# ML estimates for real and hypothetical materials

| Formula | Symmetry | Functional | Lowest bulk plasmon energy [eV] |
|---|---|---|---|
| Zr2MoB2 | P4/mbm, no. 127 | ML-r2SCAN meta-GGA | 20 |
| MgNbGe | P4/nmm | ML-r2SCAN meta-GGA | 17 |
| YZr2NbAlCu5 | P3m1, no. 156 | ML-r2SCAN meta-GGA | 15 |
| Sc2CuPdRh2 | C2/m, no. 12 | ML-r2SCAN meta-GGA | 10 |
| Sc2PtS | Cmcm, no. 63 | ML-r2SCAN meta-GGA | 14 |
| Ge2RuSe6 | C2/m, no. 12 | ML-r²SCAN+rVV10 | 19 |
| Sc4PdAu2 | P-1 | ML-r2SCAN meta-GGA | 12 |
| YPt2GaNi | P4/nmm | ML-r2SCAN meta-GGA | 13 |
| CaAg5Zn2 | Immm, no. 71 | ML-r2SCAN meta-GGA | 8 |
| Sr2Mg10InGa | P3121, no. 152 | ML-r2SCAN meta-GGA | 11 |
| Pr2Y3Al9Ni12 | P6/mmm, no. 191 | ML-r2SCAN meta-GGA | 15 |
| PdGeIn4 | P4/mmm, no. 123 | ML-r2SCAN meta-GGA | 12 |